Surrogate-model predictions

HfZrO4 (Pc), 1NN complex of one Si atom in place of a host Hf atom with Ca on the Hf sublattice, an ordered alloy / ML-HSE06 / charge-conserving binding energy for Ca_Hf(0) + Si_Hf(0) → Ca_Hf–Si_Hf(0) 1.33 eV